Ba$_{6}$Ge$_{8}$Te$_{18}$Se$_{5}$ (C2/m) by ML-r2SCAN+rVV10 (remark: without LO-TO splitting) -> highest phonon wavenumber at q = 0 (without LO–TO splitting) 284 cm^-1
Rb$_{2}$KPaSe$_{4}$ (P2/m) by ML-DFT (r2SCAN) (remark: without LO-TO splitting) -> highest phonon wavenumber at q = 0 (without LO–TO splitting) 211 cm^-1
GeV2O7 (C2/c) by ML-DFT (r2SCAN) (remark: without LO-TO splitting) -> highest phonon wavenumber at q = 0 (without LO–TO splitting) 996 cm^-1
NaCaP (P-62m) by ML-r2SCAN+rVV10 (remark: without LO-TO splitting) -> highest phonon wavenumber at q = 0 (without LO–TO splitting) 288 cm^-1
Cu$_{4}$SrS$_{3}$ (P$\bar{4}$3m) by ML-DFT (r2SCAN) (remark: without LO-TO splitting) -> highest phonon wavenumber at q = 0 (without LO–TO splitting) 302 cm^-1
Y$_{2}$Ni$_{2}$O$_{5}$ (P4$_{2}$/m) by ML-r2SCAN+U (remark: without LO-TO splitting) -> highest phonon wavenumber at q = 0 (without LO–TO splitting) 635 cm^-1
Sr$_{2}$Si$_{7}$ (R3m) by ML-DFT (r2SCAN) (remark: without LO-TO splitting) -> highest phonon wavenumber at q = 0 (without LO–TO splitting) 445 cm^-1
KAu$_{3}$I$_{4}$ (Fm$\bar{3}$m) by ML-DFT (r2SCAN) (remark: without LO-TO splitting) -> highest phonon wavenumber at q = 0 (without LO–TO splitting) 192 cm^-1
BaNiV$_{2}$O$_{7}$ (C2) by ML-r2SCAN+U (remark: without LO-TO splitting) -> highest phonon wavenumber at q = 0 (without LO–TO splitting) 931 cm^-1
Tl$_{8}$ZnSnH$_{12}$ (R$\bar{3}$c) by ML-r2SCAN+U+rVV10 (remark: without LO-TO splitting) -> highest phonon wavenumber at q = 0 (without LO–TO splitting) 1786 cm^-1
LuPtBi (F$\bar{4}$3m) by ML-DFT (r2SCAN) (remark: without LO-TO splitting) -> highest phonon wavenumber at q = 0 (without LO–TO splitting) 136 cm^-1
AgMnSbO (P4/nmm) by ML-DFT (r2SCAN) (remark: without LO-TO splitting) -> highest phonon wavenumber at q = 0 (without LO–TO splitting) 420 cm^-1
RbNaH2S2O8 (P21/c) by ML-DFT (r2SCAN) (remark: without LO-TO splitting) -> highest phonon wavenumber at q = 0 (without LO–TO splitting) 3048 cm^-1
YMnO$_{2}$(BO$_{3}$) (R$\bar{3}$) by ML-r2SCAN+U (remark: without LO-TO splitting) -> highest phonon wavenumber at q = 0 (without LO–TO splitting) 1230 cm^-1
SrCu$_{3}$O$_{4}$ (Cmmm) by ML-DFT (r2SCAN) (remark: without LO-TO splitting) -> highest phonon wavenumber at q = 0 (without LO–TO splitting) 615 cm^-1
LiCuZr$_{2}$F$_{11}$ (P$\bar{1}$) by ML-DFT (r2SCAN) (remark: without LO-TO splitting) -> highest phonon wavenumber at q = 0 (without LO–TO splitting) 647 cm^-1
V$_{6}$GeC$_{3}$ (P2$_{1}$/m) by ML-DFT (r2SCAN) (remark: without LO-TO splitting) -> highest phonon wavenumber at q = 0 (without LO–TO splitting) 724 cm^-1
Fr$_{8}$Zn$_{3}$Ni$_{3}$F$_{20}$ (P3m1) by ML-r2SCAN+U (remark: without LO-TO splitting) -> highest phonon wavenumber at q = 0 (without LO–TO splitting) 484 cm^-1
CaMgGe (F$\bar{4}$3m) by ML-DFT (r2SCAN) (remark: without LO-TO splitting) -> highest phonon wavenumber at q = 0 (without LO–TO splitting) 227 cm^-1
Sc$_{18}$Zn$_{3}$Si$_{3}$HgAs$_{6}$Se$_{28}$ (Pm) by ML-r2SCAN+rVV10 (remark: without LO-TO splitting) -> highest phonon wavenumber at q = 0 (without LO–TO splitting) 430 cm^-1
SrLaCuTe$_{2}$S (Cmcm) by ML-r2SCAN+rVV10 (remark: without LO-TO splitting) -> highest phonon wavenumber at q = 0 (without LO–TO splitting) 264 cm^-1
Ba$_{3}$Te$_{2}$Se (P1) by ML-r2SCAN+rVV10 (remark: without LO-TO splitting) -> highest phonon wavenumber at q = 0 (without LO–TO splitting) 128 cm^-1
La$_{3}$Hf$_{9}$Th$_{6}$In$_{7}$Co$_{2}$ (Pm) by ML-DFT (r2SCAN) (remark: without LO-TO splitting) -> highest phonon wavenumber at q = 0 (without LO–TO splitting) 202 cm^-1
KGdHfO$_{4}$ (Pbcm) by ML-DFT (r2SCAN) (remark: without LO-TO splitting) -> highest phonon wavenumber at q = 0 (without LO–TO splitting) 745 cm^-1